Estimated by a model fitted to DFT

| Formula | Symmetry | Case | Functional | Remark | Result |
|---|---|---|---|---|---|
| B4 ZnO | - | empty O lattice site next to one Ga atom in place of a host O atom | ML-estimated HSE06 | shallow levels aren't counted | ε(+1/-1) measured down from the conduction band edge 0.53 eV |
| monoclinic HfO2 | - | complex of an interstitial O atom and Te on the O sublattice at nearest-neighbour separation | ML-estimated HSE06 | shallow levels aren't counted | transition level below conduction band (+2/0) 3.25 eV |
| Cu2O | Pn-3m | Li on Cu's site next to interstitial vanadium (V, which isn't a vacancy) | surrogate HSE06 | shallow levels aren't counted | trap depth Ec − Et (+1/0) 0.4 eV |
| 4H-SiC | P63mc | nearest-neighbor pair of a Sc_Si substitution and substitutional O on the C sublattice | estimated HSE06 | shallow levels aren't counted | ε(+1/0) measured down from the conduction band edge 0.62 eV |
| zinc-blende GaAs | - | Ga_As-Na_Ga pair | ML-HSE06 | shallow levels aren't counted | +1/0 thermodynamic level below the CBM 1.08 eV |
| HfZrO4 | Pc | Na_Hf-C_i complex, an ordered alloy | ML-predicted HSE06 | shallow levels aren't counted | energy of the +1/-2 transition below the conduction band bottom 1.86 eV |
| zinc-blende ZnS | - | interstitial Fe next to interstitial O | ML-HSE06 | shallow levels aren't counted | energy of the 0/-1 transition below the conduction band bottom 1.44 eV |
| wurtzite GaN | P63mc | empty Ga lattice site and a vacant Ga site on neighbouring sites | surrogate HSE06 | shallow levels aren't counted | distance of the +2/+1 level below the conduction band 2.85 eV |
| zinc-blende InP | - | nearest-neighbor pair of P replacing an In atom and a Cl atom occupying a P site | surrogate HSE06 | shallow levels aren't counted | transition level below conduction band (+2/+1) 0.31 eV |